At the ML-r2SCAN+rVV10 level, amorphous As13In14Te73 (remark: a learned potential made the glass) shows a Young's modulus of elasticity of 21 GPa. At the ML-r2SCAN+rVV10 level, amorphous Hf0.66Al0.34O1.29N0.36 (remark: a learned potential made the glass) shows a Young's modulus of elasticity of 162 GPa. According to ML-r2SCAN+rVV10, amorphous Ga2O3-SnO2-In2O3 (35.6 mol% Ga2O3 and 15.9 mol% In2O3, balance SnO2) (remark: a learned potential made the glass) has a Young's modulus of elasticity of 123 GPa. According to ML-r2SCAN+rVV10, amorphous Sn51Zn25Ta24 oxide (remark: a learned potential made the glass) has a Young's modulus of elasticity of 114 GPa.